Estimates for ideal, clean interfaces

compound & method & remark & result \\
\hline
orthorhombic Ru2Si(001) covered by hexagonal WC(10-11) & ML-predicted r²SCAN+rVV10 & - & work of separation per unit area 4.54 J/m^2 \\
orthorhombic Co2Si(101) covered by face-centered cubic Ni(111) & ML-predicted r²SCAN+rVV10 & - & work of separation per unit area 4.57 J/m^2 \\
Im-3m Li(110) on Pm-3m Ba3SnO(100) & ML-predicted r²SCAN+rVV10 & - & work of separation per unit area 1.08 J/m^2 \\
Fddd TiSi2(001) on Pn-3m SiC2N4(111) & ML-predicted r²SCAN+rVV10 & this method failed a lab check: work of separation & work of separation per unit area 1.45 J/m^2 \\
cubic ScB12(110) covered by cubic LaNi2(110) & ML-predicted r²SCAN+rVV10 & - & work of separation per unit area 4.23 J/m^2 \\
Im-3m W(110) on Pca21 HfO2(100) & ML-predicted r²SCAN+rVV10 & this method failed a lab check: work of separation & work of separation per unit area 2.18 J/m^2 \\
cubic CdTe(111)B covered by tetragonal MoSi2(001) & ML-predicted r²SCAN+rVV10 & this method failed a lab check: work of separation & work of separation per unit area 0.77 J/m^2 \\
rhombohedral BaTiF6(01-12) covered by pyrochlore Bi2Ir2O7(100) & ML-predicted r²SCAN+rVV10 & this method failed a lab check: work of separation & work of separation per unit area 0.51 J/m^2 \\
Pm-3n Nb3Au(100) on Pm-3m VRh3(100) & ML-predicted r²SCAN+rVV10 & - & work of separation per unit area 5.21 J/m^2 \\
monoclinic TaON(100) covered by rhombohedral InF3(10-14) & ML-predicted r²SCAN+rVV10 & - & work of separation per unit area 2.13 J/m^2 \\
tetragonal Zr3Te(101) covered by orthorhombic Ru2Si(100) & ML-predicted r²SCAN+rVV10 & - & work of separation per unit area 4.17 J/m^2 \\
Fm-3m Th(100) on P212121 Ag2SiO3(001) & ML-predicted r²SCAN+rVV10 & this method failed a lab check: work of separation & work of separation per unit area 3.32 J/m^2 \\
Y(0001)/TiO2(001) (anatase structure) interface & ML-predicted r²SCAN+rVV10 & this method failed a lab check: a work of adhesion's change between two substrates & interface separation energy 2.84 J/m^2 \\
monoclinic HgCdO2(11-1) covered by rock-salt NiO(100) & ML-predicted r²SCAN+rVV10 & - & work of separation per unit area 1.1 J/m^2 \\
D03 Fe3Al(100) covered by tetragonal Hf5Te4(110) & ML-predicted r²SCAN+rVV10 & - & work of separation per unit area 2 J/m^2 \\
spinel MgSc2S4(100) covered by rhombohedral SbI3(10-11) & ML-predicted r²SCAN+rVV10 & - & work of separation per unit area 0.65 J/m^2 \\
rocksaline MgMoN2(10-10) covered by perovskite SrBiO3(011) & ML-predicted r²SCAN+rVV10 & - & work of separation per unit area 2.15 J/m^2 \\
hexagonal WN(0001) covered by tetragonal Mo5Ge3(101) & ML-predicted r²SCAN+rVV10 & - & work of separation per unit area 5.54 J/m^2 \\
orthorhombic La3TaO7(110) covered by cubic CaF2(111) & ML-predicted r²SCAN+rVV10 & - & work of separation per unit area 0.81 J/m^2 \\
trigonal Ac2O3(01-11) covered by fcc Cu(110) & ML-predicted r²SCAN+rVV10 & this method failed a lab check: work of separation & work of separation per unit area 1.25 J/m^2 \\
P4/nmm HfSiS(001) on Fm-3m TaN(100) & ML-predicted r²SCAN+rVV10 & - & work of separation per unit area 1.24 J/m^2 \\
Pnma IrGe(001) on Pnma SrH2(100) & ML-predicted r²SCAN+rVV10 & this method failed a lab check: work of separation & work of separation per unit area 1.47 J/m^2 \\
P4/mmm FeNi(001) on Pnnm Ti2Se(100) & ML-predicted r²SCAN+rVV10 & - & work of separation per unit area 3.79 J/m^2 \\
rhombohedral RbLuSe2(0001) covered by cubic Ca(110) & ML-predicted r²SCAN+rVV10 & this method failed a lab check: work of separation & work of separation per unit area 0.32 J/m^2 \\